| compound | space group | case | method | remark | result |
|---|---|---|---|---|---|
| Zr₃Ir₇Co₂ | R3̄m | - | ML-r²SCAN | - | net magnetization 0.00 μB per atom |
| CdS2 | Pa-3 | Br on S's site, in the growth that favours it most | ML-r2SCAN with HSE06 band edges | further charges may be stable | formation energy in the +1 charge state with the Fermi level at the valence band maximum 1.1 eV |
| KLu₃(SeO₄)₂(OH)₆ | R3̄m | - | ML-r2SCAN+U | - | universal elastic anisotropy index 0.5 |
| ScCoIr2 | Cmcm | - | ML-r²SCAN | probably metallic, and in good metals electrons carry most of the heat | minimum lattice contribution to the thermal conductivity 0.9 W m⁻¹ K⁻¹ |